Estimates, from a fitted model

# ML-estimated enthalpy of formation [eV/atom]; ML-estimated total thermal conductivity [W/(cm K)]; ML-estimated Debye temperature [kelvins]; ML-estimated melting point [K]
YP3 -0.89 0.0384 385 1500
AgH₃O₅S -1.11 0.0094 241 520
CoAs2.72N0.2 [Im-3] -0.22 0.090 417 1300
Ag₂CuO₂ -0.41 0.0220 196 1100
Cu3AsS3.2Se0.8 -0.22 0.0207 305 920
Ir3OsO8 -0.91 0.60 424 1800
Au₂O₄Te -0.52 0.0269 192 850
silver hexafluoroaluminate [C2/c, No. 15] -2.23 0.0100 247 880
GaBiSe3 -0.52 0.0075 179 980
O₂RbTb -2.99 0.0323 350 2100
Na2MoS4 -0.91 0.0146 221 860
Y₀.₀₁Eu₀.₉₉O₀.₉₆ -3.17 0.0264 345 2400
H₂NaPd -0.28 0.351 295 800
GePb 0.15 0.061 177 590
Al₂CuSrTe₅ [Pnma, No. 62] -0.83 0.0083 196 1200
NaK4SnBiCl12 -1.68 0.00433 178 710
CdRu₃ 0.22 0.197 321 1600
Co₂RuSi -0.34 0.465 441 1600
Br₂CaH₄O₂ -1.52 0.0145 242 610
Ge₇Mg₈Y₄ -0.61 0.066 375 1600
KBaN -0.33 0.0169 179 920
RbBr₀.₉Cl₀.₁ [Fm3̄m, No. 225] -2.04 0.0193 138 940
K₂O₉Zr₄ [C2/m, No. 12] -3.43 0.0349 454 2100
Br₆GeSr [R3̄m, No. 166] -1.34 0.0056 146 620